A fitted model's guesses for possibly hypothetical materials:

RuGa4Mn (Cmmm)
functional: ML-r2SCAN
formation energy from the elements: -0.23 eV/atom

rhombohedral CuMg$_{2}$O$_{2}$Br (R$\bar{3}$m, no. 166)
functional: ML-r2SCAN+U
formation energy from the elements: -2.03 eV/atom